Estimated by a model fitted to DFT

Fe(110)/Nb3S4(10-10) stack
functional: ML-estimated r²SCAN+rVV10
work of separation: 2.16 J/m²

Mo5Si3(101)/CaCl2(010) stack
functional: ML-estimated r²SCAN+rVV10
remark: this method failed a lab check: work of separation
work of separation: 0.88 J/m²

Gd2BiO2(101)/Sr3SiO(100) stack
functional: ML-estimated r²SCAN+rVV10
remark: this method failed a lab check: work of separation
work of separation: 1.37 J/m²

Pd16S7(110)/cubic HfO2(110) stack
functional: ML-estimated r²SCAN+rVV10
remark: this method failed a lab check: work of separation
work of separation: 1.42 J/m²